Note: every value here is a machine-learned estimate of the named method's result; none was calculated or measured. Some random noise has been added.

Method: ML-estimated r2SCAN; property: interface segregation energy; structure: substitutional Sb at the interface that SiGe(001) forms with Cr (remark: an idealized interface); value: about -0.5 eV.
The table lists the ML-estimated r2SCAN interfacial segregation energy (energy at the preferred interface site, taking the semiconductor interior as zero) for Pt at an interstitial site in the interfacial region of amorphous Al2Si2O7/Ge(001) (remark: an idealized interface; a learned potential made the glass) as -1.6 eV.
Q: What is the ML-estimated r2SCAN segregation energy per dopant atom for the C_i defect at the plane of contact between NbB (relaxed from COD 1511254) and Si(001) (remark: an idealized interface)? A: about -2.8 eV.
We consider a single S atom replacing Si at the plane of contact between amorphous La0.8Si0.2O1.6 and Si(001) (remark: an idealized interface; a learned potential made the glass), for which the ML-estimated r2SCAN best-site segregation energy (interface minus semiconductor interior) is -2.1 eV.
Entry for N occupying one Si site at the interface of SiGe(001) with an overlayer of HfSi (remark: an idealized interface): ML-estimated r2SCAN segregation energy (final minus initial energy as the dopant leaves the semiconductor interior for the best interface site) = -3.9 eV.
For an interface between Lu3Si5 and Si(111) containing a single Bi atom replacing Si (remark: an idealized interface), we find the ML-estimated r2SCAN dopant segregation energy to be about -1.1 eV.
